Rough figures, taken from calculations and perturbed at random

{"formula": "ferroelectric orthorhombic HfO2", "case": "first-neighbour pair formed by a single C atom replacing O and Mg on the Hf sublattice", "xc": "approximate HSE06", "remark": "the host may rearrange around Mg_Hf(0)", "neutral-state association energy [eV]": 5.57}